ML-r²SCAN predicts that Ni₄PdZnSi in No. 123 has a formation energy of -0.3 eV per atom. ML-r²SCAN gives LuLaTe3 in P63cm (remark: without LO-TO splitting) a highest zone-center phonon of 165 cm⁻¹. ML-r²SCAN predicts that CaPd₅S₂ in No. 71 has a formation energy of -0.6 eV per atom. ML-HSE gives Ba₁₈Al₂Sb₁₉As₆ in No. 186 an estimated band gap of 0.0 eV. ML-r2SCAN+U gives ZnNi₄O₈ in No. 8 (at 300 K) an isotopically pure lattice thermal conductivity of 18 W/(m K). ML-r²SCAN gives SrPt₆Sn₆ in No. 38 an estimated band gap of 0.0 eV. ML-r2SCAN with HSE06 band edges predicts that the RhBi₂–AlGaN₂(101̄0) interface (remark: this method failed a lab check) has an electron barrier of 2.1 eV. ML-HSE06 + spin-orbit coupling gives InGaP (56.25% In)/Ge on InP(110) (remark: this method failed a lab check) an electron barrier from the first layer into the second of -0.3 eV.